cobalt metavanadate (Pbcn, orthorhombic) | ML-r2SCAN+U | electron effective mass m*: 5 m_0
non-crystalline indium tungsten yttrium oxynitride (In$_{0.49}$W$_{0.37}$Y$_{0.14}$O$_{1.419}$N$_{0.424}$) | ML-r2SCAN with HSE06's shift (remark: a learned potential made the glass; this method failed a lab check) | predicted Tauc gap: 3.2 eV
erbium disilicate (P2$_{1}$/c, monoclinic) | ML-r²SCAN | Tr(κ$_{L}$)/3 of the isotopically pure material at room temperature (BTE, r2SCAN functional): 6 W/(m K)
ordered SrS$_{0.5}$Te$_{0.5}$ (P4/nmm, tetragonal), $\mathrm{V_{Te}}$, in the growth regime where the defect forms most readily | ML-r2SCAN+rVV10 with HSE06 band edges (remark: further charges may be stable) | defect formation energy at mid-gap: -0.7 eV
R32 Ni3Se2(10-11) on Fm-3m Cu(100), fit 3 | ML-r2SCAN+rVV10 (remark: this method failed a lab check) | interface separation energy: 1.9 J/m2
SnSe$_{5}$ (Cmcm, orthorhombic) | ML-r2SCAN+rVV10 | shear modulus: 14 GPa
SrCa12Mg3Au2 (C2/m) | ML-r²SCAN | B$_{0}$: 23 GPa
calcium silicon nitride (Pna2$_{1}$, orthorhombic) | ML-HSE | static dielectric constant: 12
TiS/AlN(10$\bar{1}$0) interface | ML-r2SCAN with HSE06 band edges (remark: this method failed a lab check) | barrier height Φ$_{Bn}$: 2.4 eV
non-crystalline silicon boron barium oxynitride (Si$_{0.51}$B$_{0.29}$Ba$_{0.2}$O$_{1.045}$N$_{0.406}$) | ML-r²SCAN (remark: a learned potential made the glass) | static relative permittivity: 7.5
Y3Ru2Al7 (P42/nmc) | ML-r²SCAN | shear modulus: 61 GPa
Y2ZrGa17Pt3 (P3m1) | ML-r²SCAN | B$_{0}$: 97 GPa
NbMn$_{3}$Ru$_{4}$ (Pmmm, orthorhombic) | ML-r²SCAN | formation enthalpy: -0.2 eV per atom
RbTbS$_{2}$(10$\bar{1}$4)/Ge(100) heterojunction, coincidence cell 4 | ML-r2SCAN+rVV10 with HSE06 band edges (remark: 4f levels left out) | E$_{v}$(RbTbS$_{2}$) - E$_{v}$(Ge): -2.3 eV
interface of Al$_{0.375}$Ga$_{0.625}$P$_{0.5}$Sb$_{0.5}$ with AlPSb (Sb fraction 0.6875), strained to GaAs (001) | ML-HSE06 with spin–orbit coupling (remark: this method failed a lab check) | E$_{c}$(AlP$_{0.3125}$Sb$_{0.6875}$) - E$_{c}$(Al$_{0.375}$Ga$_{0.625}$P$_{0.5}$Sb$_{0.5}$): -0.3 eV
non-crystalline Al$_{0.52}$Zr$_{0.39}$Si$_{0.09}$O$_{x}$ | ML-r2SCAN with HSE06's shift (remark: a learned potential made the glass; this method failed a lab check) | predicted Tauc gap: 5.5 eV
non-crystalline In$_{0.64}$Zn$_{0.33}$W$_{0.03}$O$_{x}$ | ML-r2SCAN+rVV10 (remark: a learned potential made the glass) | formation energy: -1.7 eV per atom
CaHCl(001) on HfRu(100) | ML-r2SCAN+rVV10 (remark: this method failed a lab check) | interface separation energy: 1.0 J/m2
ScHf$_{3}$Pt$_{4}$Zr$_{4}$ (P$\bar{4}$3m, cubic), $\mathrm{V_{Hf}}^{0}$, Hf-rich conditions | ML-r²SCAN | formation enthalpy: 2.8 eV
Cmcm SnSe(010) on P4/nmm CaHBr(001) | ML-r2SCAN+rVV10 with HSE06 band edges | E$_{v}$(SnSe) - E$_{v}$(CaHBr): 3.1 eV
Pnma InSbS3(001) on P63/mmc Ti3Al(10-10) | ML-r2SCAN+rVV10 (remark: this method failed a lab check) | interface separation energy: 3.0 J/m2
amorphous Y64S36 oxynitride with 30% N | an ML model of a learned potential | mass per unit volume: 4.7 g/cm^3
Ni3BeSi4 (R-3m), (0001) surface | ML-RPBE | adsorption energy of atomic hydrogen at the GGA-RPBE level: -0.2 eV
Fm-3m KCl(110) on I-42d AgGaS2(101) | ML-r2SCAN+rVV10 (remark: this method failed a lab check) | interface separation energy: 0.4 J/m2